Estimated by a model fitted to DFT

{"formula": "SiC", "case": "Si-site H with an adjacent Si vacancy carrying total charge -1, 3C", "xc": "ML-r2SCAN", "rate-limiting migration barrier [eV]": 4.02}
{"formula": "Al2O3", "sg": "R-3c", "case": "migration of interstitial Bi, corundum, charge +1", "xc": "ML-estimated r2SCAN", "hopping barrier for long-range diffusion [eV]": 1.97}